Surrogate-model predictions

## ZnS in F-43m, Nb migration by the vacancy mechanism, zinc-blende, on Zn's site, paired with a vacancy of Zn, charge +1
surrogate HSE06 results
migration barrier: 1.86 eV